Estimates, from a fitted model

# ML-estimated total thermal conductivity [W/mK]
Ga$_2$Ge$_2$O$_7$ is 7.9
K$_2$YLuF$_8$ is 2.74
TlZn$_3$Fe$_3$ is 10.1
BaIn2GeSe6 [R3] is 0.55
PdHfCu is 24.8
KGdW$_{1.8}$S$_{0.2}$O$_8$ is 2.76
Ga$_{0.9}$Sb$_{1.1}$Se$_{0.3}$ is 3.69
Ag$_{1.78}$Se$_{0.95}$Te$_{0.05}$ is 0.257
YOTaSe2 is 2.35
ScBiSe$_3$ is 1.04
InP$_3$PtO$_8$ is 3.09
Ba$_2$LaCr$_4$O$_{11}$ is 2.37
Gd$_3$AlO$_6$ is 3.06
Ca$_3$GaSb$_3$ is 1.48
ScIr3In7 is 9.7
Eu2MgSi2 is 2.02
Ru3Sb2 [P-3m1] is 9.5
CoCuS2 is 7.5
PbTi(AsS$_4$)$_2$ [#15] is 0.99